Output of a DFT surrogate for possibly hypothetical materials (not first-principles results)

ML-DFT-r2SCAN run on ScMnCo [P1, #1] finished: R(650 nm) = 58 %
ML-DFT-r2SCAN run on VPtAl2 [P4/mmm, #123] finished: R(650 nm) = 51 %
ML-DFT-r2SCAN run on NbSi2GeMo2Ru3 [P4/mmm, #123] finished: R(650 nm) = 56 %
ML-DFT-r2SCAN run on KLi12 [F-43m, #216] finished: R(650 nm) = 92 %
ML-DFT-r2SCAN run on PtBe12 [I4/mmm, #139] finished: R(650 nm) = 49 %
ML-DFT-r2SCAN run on ordered Ba1.5Sr1.5LaAl10As [Imm2, #44] finished: R(650 nm) = 57 %
ML-DFT-r2SCAN run on ordered MgRhNiIn0.5Al0.5 [P-4m2, #115] finished: R(650 nm) = 59 %
ML-DFT-r2SCAN run on TiIrSi [P-62m, #189] finished: R(650 nm) = 54 %
ML-DFT-r2SCAN run on ScMgAu6 [Amm2, #38] finished: R(650 nm) = 65 %
ML-DFT-r2SCAN run on TiSnS2 [P63/mmc, #194] finished: R(650 nm) = 50 %
ML-DFT-r2SCAN run on Te2Rh4Ga3 [Cmce, #64] finished: R(650 nm) = 53 %
ML-DFT-r2SCAN run on Fe2CoNi4PbAuN [Amm2, #38] finished: R(650 nm) = 56 %
ML-DFT-r2SCAN run on La2Al4BiPdRhAu2 [P-42m] finished: R(650 nm) = 54 %
ML-DFT-r2SCAN run on Pd4ZnP [C2/c, #15] finished: R(650 nm) = 56 %
ML-DFT-r2SCAN run on WNi12Li3 [P4/mmm, #123] finished: R(650 nm) = 68 %
ML-DFT-r2SCAN run on Ca8Cu3In4N5 [Immm] finished: R(650 nm) = 44 %
ML-DFT-r2SCAN run on SrInGa3 [Cmcm, #63] finished: R(650 nm) = 59 %
ML-DFT-r2SCAN run on MgZrAuTl [Pm-3m] finished: R(650 nm) = 47 %
ML-DFT-r2SCAN run on Y3GaSn12 [C222] finished: R(650 nm) = 77 %
ML-DFT-r2SCAN run on Ca3N2Ti4 [C2/m, #12] finished: R(650 nm) = 51 %
ML-DFT-r2SCAN run on Mg4Ta3Zn9Ni13Pd5 [Pmn21, #31] finished: R(650 nm) = 60 %
ML-DFT-r2SCAN run on Pd2Cu4AgSi3 [P-4m2, #115] finished: R(650 nm) = 61 %
ML-DFT-r2SCAN run on Ga18Ni3Mo2Ru [P-6m2, #187] finished: R(650 nm) = 55 %
ML-DFT-r2SCAN run on Ru2As [Pnma, #62] finished: R(650 nm) = 58 %